Machine-learning estimates, not calculations

cubic DyH2(110)/zinc-blende ZnTe(110) / ML-predicted r²SCAN+rVV10 (remark: this method failed a lab check: work of separation) / separation work 0.96 J/m2
monoclinic TaTe2(20-1)/orthorhombic TiSi(210) / ML-predicted r²SCAN+rVV10 / separation work 0.76 J/m2
tetragonal Cu2ZnSiTe4(110)/cubic GaSb(110) / ML-predicted r²SCAN+rVV10 / separation work 0.64 J/m2
cubic AlAs(110)/cubic SiC2N4(100) / ML-predicted r²SCAN+rVV10 / separation work 0.8 J/m2
C15 YRh2(100)/AlB2-type YSi2(10-10) / ML-predicted r²SCAN+rVV10 / separation work 3.66 J/m2
4H SiC(0001)B/rhombohedral MgPSe3(0001) / ML-predicted r²SCAN+rVV10 / separation work 0.56 J/m2
cubic TiN(100)/CaCu5-type YCo5(0001) / ML-predicted r²SCAN+rVV10 / separation work 2.65 J/m2
Pnma SrIn2O4(100) on P-3m1 AgScSe2(10-10) / ML-predicted r²SCAN+rVV10 / separation work 1.11 J/m2